Surrogate-model predictions

According to ML-HSE06, the nearest-neighbour configuration of the Ta-on-Hf substitution and an extra Fe atom between lattice sites in monoclinic HfO2 in P21/c has a stabilization energy of the pair in Ta_Hf(+1) + Fe_i(+2) → Ta_Hf–Fe_i(+3) of -0.3 eV.